- B7O6N3 (#8), (201) face, from the bulk band edges: ML-DFT (r2SCAN) ionization energy 7.43 eV